Surrogate-model predictions

zinc-blende GaAs, F_As-Sn_Ga complex
functional: surrogate HSE06
binding energy (positive if they attract) (F_As(+2) + Sn_Ga(+1) → F_As–Sn_Ga(+3)): -0.6 eV

tetragonal SrTiO3, Ca-on-Sr substitution paired with Nb substituting for Sr at nearest-neighbour distance
functional: estimated HSE06
binding energy (positive if they attract) (Ca_Sr(0) + Nb_Sr(+3) → Ca_Sr–Nb_Sr(+3)): 0 eV

polar orthorhombic HfO2, Si on O's site next to interstitial F
functional: estimated HSE06
remark: shallow levels aren't counted
transition level above valence band (+5/+3): 2.37 eV

SiC, As_C–V_C pair [0], 3C
functional: ML-r2SCAN
migration enthalpy: 4.55 eV